Estimates from a network trained on simulations for real and hypothetical materials (not first-principles results):

[ML-r²SCAN+rVV10 shifted to the HSE06 gap] Cs3Ge2Br3Cl4 [Immm]: refractive index at 589 nm (along c) = 2.2
[ML-r²SCAN+rVV10 shifted to the HSE06 gap] Rb2HBi [P63/mmc]: refractive index at 589 nm (along c) = 2.9
[ML-r²SCAN+rVV10 shifted to the HSE06 gap] RbPbAs [P63mc]: refractive index at 589 nm (along c) = 3.0
[ML-r²SCAN+rVV10 shifted to the HSE06 gap] YAsSe [Pnma]: refractive index at 589 nm (along c) = 3.8